Estimates from a network trained on simulations for real and hypothetical materials (not first-principles results).

Task: estimate the ML-DFT-r2SCAN result for tetragonal GeTiO<sub>4</sub> (I-4m2) (temperature: 300).
Answer: Tr(κ<sub>L</sub>)/3 of the isotopically pure material at 300 K (BTE, r2SCAN functional) 20.4 W/m-K

Task: estimate the ML-r2SCAN+rVV10 result for orthorhombic ZrNi<sub>2</sub>K<sub>2</sub>S<sub>4</sub> (Pmn2<sub>1</sub>) (temperature: 300 K).
Answer: lattice thermal conductivity κ<sub>l</sub> in the absence of isotopic disorder 1.37 W/m-K